Rough figures, taken from calculations and perturbed at random.

The approximate dielectric-dependent hybrid + spin-orbit coupling result for the valence band offset (Sr0.5Pb0.5ZrO3 relative to BaSnO3) of Sr0.5Pb0.5ZrO3/BaSnO3 on BaSnO3(001) is about 1.1 eV.
The approximate HSE06 + spin-orbit coupling functional places the valence band offset (GaSb relative to In0.9375Ga0.0625As) for the interface of GaSb with InxGa1−xAs (x = 0.9375), (110) orientation, at the in-plane lattice constant of InAs at about 0.82 eV.
The valence band offset (In0.3125Ga0.6875P relative to Zn0.875Mg0.125Se) that approximate HSE06 + spin-orbit coupling assigns to the interface of InxGa1−xP (x = 0.3125) with ZnxMg1−xSe (x = 0.875), (110) orientation, at the in-plane lattice constant of In0.3125Ga0.6875P is 0.4 eV.
With approximate dielectric-dependent hybrid + spin-orbit coupling, the valence band offset (YInO3 relative to Ba0.5Sr0.5TiO3) for the interface of YInO3 with BaxSr1−xTiO3 (x = 0.5), (001) orientation, at the in-plane lattice constant of Ba0.5Sr0.5TiO3 is -0.1 eV.
Entry for the interface of GaP1−xSbx (x = 0.3125) with AlxGa1−xAs (x = 0.8125), (001) orientation, at the in-plane lattice constant of GaP0.6875Sb0.3125: approximate HSE06 + spin-orbit coupling valence band offset (GaP0.6875Sb0.3125 relative to Al0.8125Ga0.1875As) = about 0.8 eV.
The valence band offset (Zn0.9375Mg0.0625S0.0625Se0.9375 relative to ZnS0.3125Se0.1875Te0.5) for the interface of Zn0.9375Mg0.0625S0.0625Se0.9375 with ZnS0.3125Se0.1875Te0.5, (001) orientation, at the in-plane lattice constant of GaAs, according to approximate HSE06 + spin-orbit coupling, is about -0.50 eV.
